Estimated by a model fitted to DFT

compound; method; remark; work of separation [J/m²]
Pbcn Rh2O3(010) on Cmcm Gd3NbO7(100); surrogate r2SCAN+rVV10; -; 1.98
film of TiO2(100) (P4_2/mnm) on monoclinic ZrSe3(001); surrogate r2SCAN+rVV10; -; 0.23
film of cubic NdMg2(111) on cubic PdCu3(111); surrogate r2SCAN+rVV10; -; 2.69
film of hexagonal TaSi2(0001) on cubic LaRu2(111); surrogate r2SCAN+rVV10; -; 3.17
P-6m2 ZrTe(10-11) on I4/m Nb5Te4(110); surrogate r2SCAN+rVV10; -; 1.43
film of orthorhombic NiB(111) on trigonal HfS2(0001); surrogate r2SCAN+rVV10; this method failed a lab check: work of separation; 0.44
film of TaN(11-20) (P-6m2) on cubic LiCl(100); surrogate r2SCAN+rVV10; this method failed a lab check: work of separation; 0.7
Al(001) in contact with Sr-ended SrZrO3(010); surrogate r2SCAN+rVV10; this method failed a lab check: a work of adhesion's change between two substrates; 1.06
P-3m1 SiTe2(0001) on Pnma SrY2O4(100); surrogate r2SCAN+rVV10; this method failed a lab check: work of separation; 0.44
film of cubic ScNi2(111) on cubic YP(100); surrogate r2SCAN+rVV10; -; 2.44
film of trigonal Sb2Te(0001) on orthorhombic Zr2Se(100); surrogate r2SCAN+rVV10; -; 1.41
film of rhombohedral NaHF2(11-20) on tetragonal AgInSe2(101); surrogate r2SCAN+rVV10; -; 0.51